Properties predicted by machine learning

carbon (space group P6₃/mmc), V as a dilute alloying solute / ML-r2SCAN+rVV10 / solution energy referenced to the solute's elemental chemical potential: 4.45 eV
Ag (space group Fm-3m), dilute Ga solute / ML-r2SCAN meta-GGA / solution energy referenced to the solute's elemental chemical potential: -0.03 eV
omega-hafnium, Si as a dilute alloying solute / ML-r2SCAN meta-GGA / solution energy referenced to the solute's elemental chemical potential: -0.58 eV
β-tungsten, Ag as a dilute alloying solute / ML-r2SCAN meta-GGA / solution energy referenced to the solute's elemental chemical potential: 2.36 eV